BaSr3Te4 (No. 65) by ML-r2SCAN and r2SCAN+rVV10 => electronic permittivity 5.37
K2ScPuO6 (No. 225) by ML-r²SCAN => electronic permittivity 5.15
Ti4H10C15N12 (P1) by ML-r²SCAN => electronic permittivity by r2SCAN 4.47
CaGaAlSe4 (No. 125) by ML-r²SCAN => electronic permittivity by r2SCAN 5.84
CdBi3BSO9 (No. 62) by ML-HSE06 => electronic permittivity 4.25
CaHfV2O8 (No. 12) by ML-HSE06 => electronic permittivity 3.53
K2RbP3H6Se3O9 (Cm) by ML-HSE06 => electronic permittivity 2.63
Ag2Sc2SnS6 (No. 12) by ML-r²SCAN => electronic permittivity by r2SCAN 7.00
NpMn2P5O17 (No. 13) by ML-r2SCAN and HSE06 => electronic permittivity 3.13
SrTiGeO5 (No. 15) by ML-HSE06 => electronic permittivity 3.98
CsLuCl4 (No. 125) by ML-r²SCAN => electronic permittivity 2.75
CoFeSe2 (No. 115) by ML-HSE06 => electronic permittivity 8.5